Estimates, from a fitted model

Each compound, then its ML-estimated band-gap energy [electron volts]
Ga0.94In0.06CuS2 | 2.38
CdAg2SnS4 | 1.82
Ag2SrGeSe4 [I222] | 1.40
SnIF [P4/nmm] | 2.78
PbLi3KS4 | 2.08
Sc2SeO6 | 4.52
CdN4 | 4.12
KSr0.95Pb0.05PS4 [Pnma] | 3.42
BiAgRb2Br6 | 2.10
SnEuLi2S4 | 2.25
In2Mg6TiAs6O26 | 3.94
Pr2GeCl2 | 0.48
Sn2Tl3Na3Se8 | 1.63
Sr2.25Cd0.75S10As3Br | 2.34
Ca0.9Pb0.1Al12O19 | 7.17
Zn0.26Cd0.74Te | 1.64
CdHg3(SeCl2)2 | 2.35
Na2Ga3CuSe6 | 1.97
AlCsGe2S6 | 3.33
Dy1.9Ho0.1Br5 [P21/m] | 1.79
BiTl2CsCl6 | 2.78
CsSb5S8 | 1.76
Zn2BaMnSeO4 | 2.18
Ho2ZrS5 | 1.54